# Machine-learning estimates for materials that may not exist (not first-principles results)

ML-r2SCAN gives Sr₂AuGeSi₂ (Fmmm, no. 69) a plasma frequency ω_p of 1.68 eV.
ML-r2SCAN predicts that Y2RhZn (Cmmm) has a plasma frequency ω_p of 4.44 eV.
ML-r2SCAN predicts that Sr2Au5Al3 (Ibam) has a plasma frequency ω_p of 3.77 eV.
ML-r2SCAN gives La₆GaFe₆Sn₂ (P3̄m1, no. 164) a plasma frequency ω_p of 1.75 eV.
ML-r2SCAN predicts that Nb₃Pd₇Te₂ (P4̄m2, no. 115) has a plasma frequency ω_p of 3.04 eV.
ML-r2SCAN predicts that MoGa₃Ca₃ (P6₃/m, no. 176) has a plasma frequency ω_p of 2.22 eV.
ML-r2SCAN predicts that Hf3Sc3NiAs3Pd (C2/m) has a plasma frequency ω_p of 2.37 eV.
ML-r2SCAN gives Ni2Pt2Zn3 (C2/m) a plasma frequency ω_p of 4.94 eV.
ML-r2SCAN gives Ni₄Pd₅Au (P4/mmm, no. 123) a plasma frequency ω_p of 5.85 eV.
ML-r2SCAN gives Bi₅Sb₃ (Imm2, no. 44) a plasma frequency ω_p of 1.36 eV.
ML-r2SCAN gives Fe₆Ni₃Sn₂Pt (Pmmm, no. 47) a plasma frequency ω_p of 4.89 eV.
ML-r2SCAN gives Sr₈Ga₄Si₄Ni₃Ge₁₂Os₉ (P4̄m2, no. 115) a plasma frequency ω_p of 3.03 eV.
ML-r2SCAN predicts that ordered BaNiSn₀.₆Ge₀.₄ (C2/m, no. 12) has a plasma frequency ω_p of 2.30 eV.
ML-r2SCAN gives VCoNi6 (C2/m) a plasma frequency ω_p of 3.28 eV.
ML-r2SCAN gives YTi31C32 (Pm-3m) a plasma frequency ω_p of 3.38 eV.
ML-r2SCAN predicts that Dy₆Sc₂Mn₁₂Si₇ (P2₁/c, no. 14) has a plasma frequency ω_p of 1.08 eV.